Machine-learning estimates, not calculations

When sodium substituting for aluminum next to yttrium substituting for aluminum in wurtzite AlN is calculated with ML-HSE06 hybrid DFT (remark: shallow levels aren't counted), the transition level above valence band (0/-1) is 1.28 eV. We ran ML-predicted HSE06 hybrid DFT on nickel substituting for silicon next to tin substituting for silicon in hafnon (HfSiO4) (remark: shallow levels aren't counted) and found that its transition level above valence band (0/-1) is 2.15 eV. When Ca on Hf's site next to interstitial N in monoclinic HfO2 (space group P21/c) is calculated with ML-estimated HSE06 hybrid DFT (remark: shallow levels aren't counted), the transition level above valence band (-3/-5) is 4.14 eV. When boron substituting for magnesium next to potassium substituting for magnesium in rock-salt MgO is calculated with ML-estimated HSE06 hybrid DFT (remark: shallow levels aren't counted), the transition level above valence band (-1/-2) is 6.46 eV. We ran ML-HSE06 hybrid DFT on Ni on C's site next to interstitial Be in C (space group Fd-3m) (remark: shallow levels aren't counted) and found that its transition level above valence band (+1/0) is 1.2 eV. When tin substituting for cerium next to titanium substituting for cerium in ceria (CeO2) is calculated with surrogate HSE06 hybrid DFT (remark: shallow levels aren't counted), the transition level above valence band (0/-1) is 3.19 eV. When phosphorus substituting for nitrogen next to yttrium substituting for gallium in wurtzite GaN (space group P6_3mc, hexagonal) is calculated with estimated HSE06 hybrid DFT (remark: shallow levels aren't counted), the transition level above valence band (+1/0) is 0.42 eV. We ran ML-estimated HSE06 hybrid DFT on Li on Zn's site next to Ti on Ga's site in InGaZnO4 (space group P2/m) (an ordered alloy) (remark: shallow levels aren't counted) and found that its transition level above valence band (+1/0) is 0.2 eV. When beryllium substituting for silicon next to chromium in an interstitial position in α-quartz SiO2 is calculated with ML-predicted HSE06 hybrid DFT (remark: shallow levels aren't counted), the transition level above valence band (0/-1) is 3.8 eV. We ran estimated HSE06 hybrid DFT on Mn on B's site next to interstitial H in BN (space group F-43m) (remark: shallow levels aren't counted) and found that its transition level above valence band (-1/-2) is 5.24 eV. We ran surrogate HSE06 hybrid DFT on Ag on Y's site next to interstitial N in cubic Y2O3 (space group Ia-3) (remark: shallow levels aren't counted) and found that its transition level above valence band (+2/+1) is 0.73 eV. When La on Zr's site next to P on O's site in monoclinic ZrO2 (space group P21/c) is calculated with estimated HSE06 hybrid DFT (remark: shallow levels aren't counted), the transition level above valence band (+1/0) is 2.7 eV. When B on Si's site next to Ge on C's site in 3C-SiC (space group F-43m) is calculated with surrogate HSE06 hybrid DFT (remark: shallow levels aren't counted), the transition level above valence band (0/-1) is 1.23 eV. When beryllium substituting for aluminum next to hafnium substituting for aluminum in alpha-Al2O3 (space group R-3c, rhombohedral) is calculated with estimated HSE06 hybrid DFT (remark: shallow levels aren't counted), the transition level above valence band (+2/+1) is 0.47 eV. When Na on Ga's site next to Sn on Ga's site in CuAu-I ordered InGaAs2 (space group P-4m2) (an ordered alloy) is calculated with surrogate HSE06 hybrid DFT (remark: shallow levels aren't counted), the transition level above valence band (0/-1) is 0.01 eV. When a vacancy of P next to interstitial F in zinc-blende GaP (space group F-43m) is calculated with estimated HSE06 hybrid DFT (remark: shallow levels aren't counted), the transition level above valence band (0/-2) is 1.64 eV. We ran estimated HSE06 hybrid DFT on an arsenic-on-gallium antisite defect next to an arsenic-site vacancy in zinc-blende GaAs (remark: shallow levels aren't counted) and found that its transition level above valence band (0/-1) is 0.93 eV. We ran ML-predicted HSE06 hybrid DFT on beryllium substituting for tin next to hydrogen in an interstitial position in romarchite (SnO) (remark: shallow levels aren't counted) and found that its transition level above valence band (0/-1) is 0.16 eV. When Al on Si's site next to As on N's site in Si2N2O (space group Cmc21) is calculated with ML-estimated HSE06 hybrid DFT (remark: shallow levels aren't counted), the transition level above valence band (+1/0) is 1.38 eV. When B on In's site next to C on O's site in bixbyite In2O3 (space group Ia-3) is calculated with surrogate HSE06 hybrid DFT (remark: shallow levels aren't counted), the transition level above valence band (+4/+2) is 2.35 eV. We ran ML-estimated HSE06 hybrid DFT on carbon substituting for oxygen next to sodium substituting for zinc in B4 ZnO (remark: shallow levels aren't counted) and found that its transition level above valence band (+5/+4) is 0.44 eV. When silver substituting for tungsten next to calcium substituting for tungsten in 2H-WS2 (space group P6_3/mmc, hexagonal) is calculated with estimated HSE06 hybrid DFT (remark: shallow levels aren't counted), the transition level above valence band (-1/-2) is 0.83 eV. When lutetium substituting for zirconium next to hydrogen in an interstitial position in monoclinic HfZrO4 (space group Pc, monoclinic) (an ordered alloy) is calculated with estimated HSE06 hybrid DFT (remark: shallow levels aren't counted), the transition level above valence band (0/-2) is 4.06 eV. When P on Ge's site next to Ta on Ge's site in α-quartz GeO2 (space group P3121) is calculated with estimated HSE06 hybrid DFT (remark: shallow levels aren't counted), the transition level above valence band (+1/0) is 4.43 eV.